Estimated by a model fitted to DFT

GaN, chromium hopping between interstitial positions, net charge +4 by ML-r2SCAN => migration barrier 1.83 eV
α-quartz SiO2 (space group P3_221), complex formed by a substitutional beryllium impurity at the silicon site and a potassium interstitial by ML-estimated HSE06 => E_b for Be_{Si}^{-1} + K_{i}^{+1} ⇌ (Be_{Si}-K_{i})^{0} (isolated defects minus complex) 1.9 eV